Estimates for ideal, clean interfaces

{"compound": "rhombohedral LaAlO₃(0001) on a monoclinic ZnSiO₃(100) substrate", "method": "surrogate r2SCAN+rVV10", "work of separation [J/m²]": 1.71}
{"compound": "cubic MgPd(111) on a rhombohedral RbTmS₂(0001) substrate", "method": "surrogate r2SCAN+rVV10", "remark": "this method failed a lab check: work of separation", "work of separation [J/m²]": 0.46}
{"compound": "Rh(111) on MgTiO3(10−14) (ilmenite structure)", "method": "surrogate r2SCAN+rVV10", "remark": "this method failed a lab check: a work of adhesion's change between two substrates", "work of separation [J/m²]": 1.2}
{"compound": "WC-type MoP(101̄0) on a tetragonal Ta₂Si(211) substrate", "method": "surrogate r2SCAN+rVV10", "work of separation [J/m²]": 3.36}
{"compound": "P3121 IrGe4(0001) on Cmcm Nb2B3(010)", "method": "surrogate r2SCAN+rVV10", "work of separation [J/m²]": 3.53}
{"compound": "fcc Pd(110) on a cubic TiRu(110) substrate", "method": "surrogate r2SCAN+rVV10", "work of separation [J/m²]": 4.77}
{"compound": "fcc Pt(111) on a monoclinic Pt₃Si(111̄) substrate", "method": "surrogate r2SCAN+rVV10", "work of separation [J/m²]": 3.85}
{"compound": "tetragonal Zr₃Ge(100) on an orthorhombic AlInN₂(100) [wurtzite (11-20)] substrate", "method": "surrogate r2SCAN+rVV10", "remark": "this method failed a lab check: work of separation", "work of separation [J/m²]": 3.8}
{"compound": "monoclinic Co₂Al₉(001) on a bcc W(100) substrate", "method": "surrogate r2SCAN+rVV10", "work of separation [J/m²]": 5.21}
{"compound": "orthorhombic Cu₂SnTe₃(010) on a tetragonal TiAl(110) substrate", "method": "surrogate r2SCAN+rVV10", "work of separation [J/m²]": 1.68}
{"compound": "trigonal CaI₂(0001) on a rhombohedral KHoS₂(0001) substrate", "method": "surrogate r2SCAN+rVV10", "work of separation [J/m²]": 0.14}
{"compound": "Sr(001)–TiSi₂(001) (C54 structure) interface", "method": "surrogate r2SCAN+rVV10", "remark": "this method has passed no lab check, and failed one on pairs that react", "work of separation [J/m²]": 1.44}
{"compound": "CoAl(110)–ZrO₂(110) (polar orthorhombic hafnia structure) interface", "method": "surrogate r2SCAN+rVV10", "remark": "this method failed a lab check: a work of adhesion's change between two substrates", "work of separation [J/m²]": 1.8}
{"compound": "Fm-3m LaSb(100) on P3121 GaPO4(10-12)", "method": "surrogate r2SCAN+rVV10", "remark": "this method failed a lab check: work of separation", "work of separation [J/m²]": 1.65}
{"compound": "C2/m CuAl(10-1) on Cmcm ScGe(001)", "method": "surrogate r2SCAN+rVV10", "work of separation [J/m²]": 2.42}
{"compound": "bcc Na(110) on a hexagonal YGa₂(0001) substrate", "method": "surrogate r2SCAN+rVV10", "work of separation [J/m²]": 1.36}
{"compound": "B2 TbMg(110) on a tetragonal Sr₄As₂O(001) substrate", "method": "surrogate r2SCAN+rVV10", "remark": "this method failed a lab check: work of separation", "work of separation [J/m²]": 0.76}
{"compound": "tetragonal MoO₂(101) on a 1T'-MoTe₂(001) substrate", "method": "surrogate r2SCAN+rVV10", "work of separation [J/m²]": 0.65}
{"compound": "rhombohedral Bi₂Se₃(0001) on an orthorhombic Y₃TaO₇(110) substrate", "method": "surrogate r2SCAN+rVV10", "work of separation [J/m²]": 0.47}
{"compound": "hexagonal LaSeF(101̄0) on a rhombohedral Al₂O₃(0001) substrate", "method": "surrogate r2SCAN+rVV10", "work of separation [J/m²]": 1.06}
{"compound": "V(110)–Al-terminated Ta₂AlC(0001) (211 MAX type) interface", "method": "surrogate r2SCAN+rVV10", "remark": "this method has passed no lab check, and failed one on pairs that react", "work of separation [J/m²]": 4.03}
{"compound": "Pm-3m PrHg(100) on I4/mcm Zr2Ni(211)", "method": "surrogate r2SCAN+rVV10", "work of separation [J/m²]": 2.82}
{"compound": "Pm-3m Ni3Ge(111) on R-3 ZnPdF6(0001)", "method": "surrogate r2SCAN+rVV10", "remark": "this method failed a lab check: work of separation", "work of separation [J/m²]": 2.14}
{"compound": "Sb(0001)–HfO₂(100) (polar orthorhombic hafnia structure) interface", "method": "surrogate r2SCAN+rVV10", "remark": "this method failed a lab check: a work of adhesion's change between two substrates", "work of separation [J/m²]": 0.36}